Estimated by a model fitted to DFT

At the estimated r2SCAN+rVV10 level, a hexagonal Pt$_{2}$B(10-10)/hexagonal perovskite Ba$_{5}$Nb$_{4}$O$_{15}$(0001) junction (remark: this method failed a lab check: work of separation) shows a work of separation of 1.2 J/m².
According to estimated r2SCAN+rVV10, a tetragonal WSi$_{2}$(001)/cubic RuGe(100) junction (remark: this method failed a lab check: work of separation) has a work of separation of 3.9 J/m².
According to estimated r2SCAN+rVV10, a face-centered cubic Rh(111)/hexagonal Sc$_{2}$O$_{2}$S(0001) junction (remark: this method failed a lab check: work of separation) has a work of separation of 1.3 J/m².
According to estimated r2SCAN+rVV10, a rhombohedral NaYS$_{2}$(0001)/monoclinic PbTi$_{3}$O$_{7}$(101) junction has a work of separation of 0.7 J/m².
According to estimated r2SCAN+rVV10, the interface between Sb(0001) and IrO$_{2}$(101) (rutile type) (remark: this method has passed no lab check, and failed one on pairs that react) has a work of separation of 1.1 J/m².
At the estimated r2SCAN+rVV10 level, P63/mmc CrSb(10-10) on Pnma NdScO3(100) (remark: this method failed a lab check: work of separation) shows a work of separation of 1.4 J/m².
According to estimated r2SCAN+rVV10, a CrB-type NiB(111)/orthorhombic CuSe$_{2}$(001) junction has a work of separation of 1.5 J/m².
At the estimated r2SCAN+rVV10 level, a D03 LaMg$_{3}$(111)/CsCl-type TiRe(111) junction shows a work of separation of 3.3 J/m².
According to estimated r2SCAN+rVV10, C2/m MgV2O6(10-1) on C2/m In2Ge2O7(010) has a work of separation of 0.8 J/m².
At the estimated r2SCAN+rVV10 level, W(110) on CoSi2(111) (fluorite structure) (remark: this method has passed no lab check, and failed one on pairs that react) shows a work of separation of 4.5 J/m².
At the estimated r2SCAN+rVV10 level, C2/m As2Te3(100) on Pnma CaZrO3(010) shows a work of separation of 0.3 J/m².
At the estimated r2SCAN+rVV10 level, an orthorhombic ZnSb(010)/rock-salt NiO(100) junction shows a work of separation of 0.7 J/m².
According to estimated r2SCAN+rVV10, a monoclinic ZrS$_{3}$(001)/rhombohedral CsICl$_{2}$(11-20) junction has a work of separation of 0.2 J/m².
According to estimated r2SCAN+rVV10, P63/mmc La(0001) on I4/mmm TaNi2(112) has a work of separation of 3.6 J/m².
At the estimated r2SCAN+rVV10 level, an orthorhombic Ti$_{9}$Se$_{2}$(010)/trigonal Ag$_{2}$F(01-11) junction shows a work of separation of 2.5 J/m².
According to estimated r2SCAN+rVV10, an orthorhombic IrSi(010)/hexagonal Cr$_{2}$AlC(10-10) junction has a work of separation of 2.5 J/m².